# Output of a DFT surrogate for known or invented materials (not calculations)

With ML-r²SCAN+rVV10, we obtain for C12H16OSe2(01-1) surface (No. 2) a valence band maximum below the vacuum level of 4.69 eV.